Estimates, from a fitted model

For each compound: ML-estimated formation enthalpy [eV atom⁻¹]; ML-estimated incompressibility [GPa]; ML-estimated thermal conductivity κ [W/mK]
H₂Ni: 0.01, 144, 40.3
Au₂O₉Y₄: -2.8, 145, 3.42
AlBr₃Nd₃O₇P: -3.1, 77, 1.44
AlGeNi₂: -0.47, 160, 29.2
B₅O₁₂Tb₃: -3.3, 184, 6.9
BaNaVO4: -2.8, 57, 2.04
Cr3As2IrPt: -0.34, 157, 2.26
monoclinic F₅ISr₃ (P2₁/c): -3.8, 53, 1.91
NSe: 0.61, 12.8, 3.32
TaSiO4: -3.1, 215, 7.0
MgCa3F8: -4.2, 81, 4.36
Ga₀.₂₅As₀.₇₅: -0.19, 52, 4.58
Gd₄Lu₆O₂₂Sn₃Ti₂: -3.3, 137, 1.14
ordered Na₀.₅Li₀.₅AlH₄: -0.20, 17.1, 3.43
YbZr₂: -0.05, 59, 12.3
Ce₃SSn: -1.3, 64, 2.91
Ir₂Se₃Ti: -0.63, 109, 3.43
Mo₈Pd: 0.02, 264, 23.2
CuHgS2: -0.23, 68, 1.72
Mn0.83Si0.744Ge0.186Bi1.99Se5: -0.45, 39.0, 0.68
Eu₅F₂₁Lu₂: -4.2, 83, 2.64
C2F6 (R-3c): -1.7, 6.2, 2.63
Be₂C₂Ce: -0.43, 135, 14.9